compound & space group & functional & magnetic moment [μB/atom] \\
\hline
HgGa$_{2}$SnAsP$_{3}$ & #8 & ML-r2SCAN+rVV10 & 0.00 \\